Machine-learning estimates, not calculations

crystal & symmetry & case & method & remark & result \\
\hline
alpha-GaN & - & O interstitial beside a Cu_i interstitial & ML-estimated HSE06 & shallow levels aren't counted & transition level above valence band (+1/-1) 2.18 eV \\
α-quartz SiO2 & - & Ga_Si-Sn_Si complex & surrogate HSE06 & shallow levels aren't counted & 0/-1 charge-state transition energy above the VBM 1.58 eV \\
m-ZrO2 & - & F substituting for O immediately neighbouring an interstitial Fe atom & surrogate HSE06 & shallow levels aren't counted & energy of the 0/-1 transition above the valence band top 4.89 eV \\
monoclinic HfO2 & - & Be_Hf-N_O complex & ML-HSE06 & shallow levels aren't counted & ε(+1/0) above the valence band maximum 2.57 eV \\
zinc-blende BAs & - & first-neighbour pair formed by the Y_B substitutional defect and the Si_As substitutional defect & ML-predicted HSE06 & shallow levels aren't counted & location of ε(0/-1) above the valence band edge 0.41 eV \\
bixbyite In2O3 & - & S_O-W_In complex & ML-predicted HSE06 & shallow levels aren't counted & transition level above valence band (+7/+5) 0.06 eV \\
HfSiO4 & I41/amd & arsenic on the silicon site paired with yttrium in place of one silicon atom & ML-predicted HSE06 & shallow levels aren't counted & 0/-2 charge-state transition energy above the VBM 4.87 eV \\
rock-salt MgO & - & Cl_O-La_Mg pair & surrogate HSE06 & shallow levels aren't counted & transition level above valence band (+2/+1) 6.29 eV \\